Estimates for ideal, clean interfaces

bcc Nb(110) on a cubic V3Sb(111) substrate by ML-predicted r²SCAN+rVV10 => work of separation 4.12 J/m²
P4/nmm SnO(001) on Fm-3m PbS(100) by ML-predicted r²SCAN+rVV10 => work of separation 0.32 J/m²
cubic LaNi2(100) on a hexagonal ZnO(10-10) substrate by ML-predicted r²SCAN+rVV10 (remark: this method failed a lab check: work of separation) => work of separation 2.23 J/m²
orthorhombic YGe(111) on a tetragonal Ti2N(111) substrate by ML-predicted r²SCAN+rVV10 => work of separation 3.21 J/m²
hexagonal Nb2AlC(0001) on a hexagonal PdTe(0001) substrate by ML-predicted r²SCAN+rVV10 => work of separation 3.5 J/m²
hexagonal Pt2Si3(0001) on a cubic CdF2(111) substrate by ML-predicted r²SCAN+rVV10 (remark: this method failed a lab check: work of separation) => work of separation 1.12 J/m²
hexagonal NbAu2(10-10) on an α-Pt2Si(100) substrate by ML-predicted r²SCAN+rVV10 => work of separation 3.97 J/m²
hexagonal NbB2(10-11) on a tetragonal GeO2(110) substrate by ML-predicted r²SCAN+rVV10 (remark: this method failed a lab check: work of separation) => work of separation 1.3 J/m²